Output of a DFT surrogate for real and hypothetical materials (not calculations)

Cd₄TiAl₃ (P4/mmm, no. 123) by ML-DFT (r2SCAN) => elastic stiffness constant C44 41.0 GPa
C7H9BO3 (P21/c) by ML-r2SCAN+rVV10 shifted to the HSE06 gap => index of refraction at 589 nm 1.77